Values estimated by a neural network for real and hypothetical materials.

Within ML-DFT (r2SCAN), the (041) surface plane of BiO<sub>6</sub>Pt<sub>3</sub> (Cmmm) is found to have a γ<sub>surf</sub> of 0.9 J m⁻².

The (010) surface plane of AsF<sub>6</sub>I<sub>3</sub> (Ima2) was studied in ML-r2SCAN+rVV10, where its γ<sub>surf</sub> equals 0.1 J m⁻².

Within ML-DFT (r2SCAN), the (100) surface of LaB (Pnma) is found to have a γ<sub>surf</sub> of 0.8 J m⁻².

The (010) surface plane of Ca<sub>4</sub>O<sub>2</sub>Zn (Cmcm) was studied in ML-DFT (r2SCAN), where its γ<sub>surf</sub> equals 0.7 J m⁻².

The (110) surface plane of Ag<sub>3</sub>AlBa<sub>2</sub>Zn<sub>4</sub> (P-4m2) was studied in ML-DFT (r2SCAN), where its γ<sub>surf</sub> equals 0.7 J m⁻².

The (001) surface plane of InTi<sub>3</sub> (P2<sub>1</sub>/m) was studied in ML-DFT (r2SCAN), where its γ<sub>surf</sub> equals 1.6 J m⁻².

The (411) surface plane of Ir<sub>3</sub>WY<sub>4</sub> (Im-3m) was studied in ML-DFT-PBEsol, where its γ<sub>surf</sub> equals 1.5 J m⁻².

The (113) surface plane of BiK<sub>2</sub>RbTe<sub>3</sub> (Fdd2) was studied in ML-r2SCAN+rVV10, where its γ<sub>surf</sub> equals 0.3 J m⁻².

The (001) surface plane of AuInScZr (P4mm) was studied in ML-DFT (r2SCAN), where its γ<sub>surf</sub> equals 1.4 J m⁻².

The (110) surface plane of AsScTi (F-43m) was studied in ML-DFT (r2SCAN), where its γ<sub>surf</sub> equals 1.2 J m⁻².

Within ML-DFT (r2SCAN), the (01-15) surface plane of BiNi<sub>3</sub>O<sub>8</sub>Zn<sub>2</sub> (C2/m) is found to have a γ<sub>surf</sub> of 1.1 J m⁻².

The (10-10) surface plane of barium vanadium trisulfide (BaVS<sub>3</sub>) (P6<sub>3</sub>/mmc) was studied in ML-DFT (r2SCAN), where its γ<sub>surf</sub> equals 0.3 J m⁻².

Within ML-r2SCAN+rVV10, the (010) surface plane of selenium(IV) fluoride (SeF<sub>4</sub>) (Fdd2) is found to have a γ<sub>surf</sub> of 0.2 J m⁻².

The (110) surface plane of CuPd<sub>7</sub>S<sub>8</sub> (P-4) was studied in ML-DFT (r2SCAN), where its γ<sub>surf</sub> equals 0.9 J m⁻².

Within ML-DFT (r2SCAN), the (10-13) surface plane of I<sub>36</sub>Mg<sub>6</sub>PtZr<sub>5</sub> (P321) is found to have a γ<sub>surf</sub> of 0.1 J m⁻².

Within ML-DFT (r2SCAN), the (1-10) surface of Sc7Ti22TaW3N33 (P1) is found to have a γ<sub>surf</sub> of 1.7 J m⁻².